Estimated by a model fitted to DFT

At the estimated r²SCAN+rVV10 level, rhombohedral IrF$_3$(01-12) with a cubic NbRh$_3$(110) overlayer (remark: this method failed a lab check: work of separation) shows a work of separation (WoS) of 2.38 J m-2. According to estimated r²SCAN+rVV10, hexagonal AlN(10-10) with a cubic RuGe(100) overlayer has a work of separation (WoS) of 2.25 J m-2. At the estimated r²SCAN+rVV10 level, P63/mmc MoS2(0001) on Pnma SnSe(100) shows a work of separation (WoS) of 0.36 J m-2. According to estimated r²SCAN+rVV10, tetragonal HfO$_2$(100) with a monoclinic Te$_2$O$_5$(100) overlayer has a work of separation (WoS) of 1.14 J m-2. According to estimated r²SCAN+rVV10, cubic ZrO$_2$(111) with a hexagonal Cr$_2$AlC(0001) overlayer (remark: this method failed a lab check: work of separation) has a work of separation (WoS) of 1.95 J m-2. At the estimated r²SCAN+rVV10 level, tetragonal InPS$_4$(100) with a hexagonal Ru(0001) overlayer (remark: this method failed a lab check: work of separation) shows a work of separation (WoS) of 1.94 J m-2. According to estimated r²SCAN+rVV10, P63/mmc AuSn(10-10) on R-3m KSmS2(10-14) (remark: this method failed a lab check: work of separation) has a work of separation (WoS) of 0.67 J m-2. At the estimated r²SCAN+rVV10 level, tetragonal Mo$_5$Si$_3$(110) with a hexagonal Ru(0001) overlayer shows a work of separation (WoS) of 5.42 J m-2. At the estimated r²SCAN+rVV10 level, cubic TmIn$_3$(100) with a tetragonal V$_3$S(100) overlayer shows a work of separation (WoS) of 2.85 J m-2. At the estimated r²SCAN+rVV10 level, trigonal Ag$_2$F(01-11) with a tetragonal Co$_2$B(211) overlayer shows a work of separation (WoS) of 2.23 J m-2. At the estimated r²SCAN+rVV10 level, tetragonal CuGaS$_2$(110) with a rhombohedral GeSb$_2$Te$_4$(0001) overlayer shows a work of separation (WoS) of 0.29 J m-2. According to estimated r²SCAN+rVV10, Cmce Ga(111) on Pm-3n V3Sn(111) has a work of separation (WoS) of 3.58 J m-2. According to estimated r²SCAN+rVV10, hexagonal AuSn(0001) with a TiSi$_2$(021) [Cmcm] overlayer has a work of separation (WoS) of 2.47 J m-2. According to estimated r²SCAN+rVV10, tetragonal Sn(100) with a cubic TmMg(100) overlayer has a work of separation (WoS) of 2.46 J m-2. At the estimated r²SCAN+rVV10 level, orthorhombic Sr$_2$Nb$_2$O$_7$(010) with a cubic TiIr$_3$(100) overlayer (remark: this method failed a lab check: work of separation) shows a work of separation (WoS) of 1.62 J m-2. At the estimated r²SCAN+rVV10 level, tetragonal ZrO$_2$(100) with a cubic Ta(100) overlayer (remark: this method failed a lab check: work of separation) shows a work of separation (WoS) of 2.38 J m-2. According to estimated r²SCAN+rVV10, trigonal Ac$_2$O$_3$(0001) with a tetragonal Mo$_2$N(001) overlayer (remark: this method failed a lab check: work of separation) has a work of separation (WoS) of 1.34 J m-2. According to estimated r²SCAN+rVV10, SiC(111)B [F-43m] with a rhombohedral Ba$_2$BiSbO$_6$(10-11) overlayer has a work of separation (WoS) of 2.4 J m-2. At the estimated r²SCAN+rVV10 level, R-3m NaYS2(10-14) on Cmc21 BaMgF4(010) shows a work of separation (WoS) of 0.78 J m-2. According to estimated r²SCAN+rVV10, cubic ZrB$_{12}$(100) with a hexagonal Ti$_3$SiC$_2$(0001) overlayer has a work of separation (WoS) of 5 J m-2. At the estimated r²SCAN+rVV10 level, monoclinic Gd$_3$BiO$_3$(100) with an orthorhombic FeP$_2$(101) overlayer shows a work of separation (WoS) of 1.97 J m-2. According to estimated r²SCAN+rVV10, rhombohedral B$_6$As(10-11) with a cubic LaRu$_2$(110) overlayer (remark: this method failed a lab check: work of separation) has a work of separation (WoS) of 3.87 J m-2. According to estimated r²SCAN+rVV10, Fm-3m MgS(100) on P212121 GeF2(100) has a work of separation (WoS) of 0.46 J m-2. At the estimated r²SCAN+rVV10 level, cubic CsF(100) with a hexagonal V$_2$AlC(10-10) overlayer (remark: this method failed a lab check: work of separation) shows a work of separation (WoS) of 0.39 J m-2. At the estimated r²SCAN+rVV10 level, trigonal Co$_2$AlSi$_2$(01-11) with a hexagonal Hf$_5$Al$_3$N(10-10) overlayer shows a work of separation (WoS) of 3.18 J m-2. According to estimated r²SCAN+rVV10, cubic Na$_3$OCl(110) with a hexagonal BN(0001) overlayer has a work of separation (WoS) of 0.23 J m-2. According to estimated r²SCAN+rVV10, cubic GaAs(110) with a cubic Li$_2$O(111) overlayer has a work of separation (WoS) of 0.3 J m-2. According to estimated r²SCAN+rVV10, cubic BaO(100) with a cubic HoMg(100) overlayer (remark: this method failed a lab check: work of separation) has a work of separation (WoS) of 1.74 J m-2. At the estimated r²SCAN+rVV10 level, Al(001) bonded to Ni$_2$Si(101) (Co2Si type) (remark: this method has passed no lab check, and failed one on pairs that react) shows an interfacial cleavage energy of 3.19 J m-2. At the estimated r²SCAN+rVV10 level, cubic MgAu(110) with a hexagonal Pt$_2$Ge(10-10) overlayer shows a work of separation (WoS) of 2.57 J m-2. According to estimated r²SCAN+rVV10, tetragonal BaWO$_4$(001) with a tetragonal TaMoN(001) overlayer (remark: this method failed a lab check: work of separation) has a work of separation (WoS) of 1.05 J m-2. At the estimated r²SCAN+rVV10 level, Zn(0001) on CdF2(111) (fluorite structure) (remark: this method failed a lab check: a work of adhesion's change between two substrates) shows an interfacial cleavage energy of 0.65 J m-2.